Estimated by a model fitted to DFT

4H-carborundum, (Cr(i)–Sc(C)) defect complex
functional: ML-HSE06
remark: shallow levels aren't counted
transition level above valence band (0/-1): 2.97 eV

monoclinic HfO2 in P21/c, interstitial Cu next to interstitial Cu
functional: surrogate HSE06
remark: shallow levels aren't counted
transition level above valence band (0/-2): 5.13 eV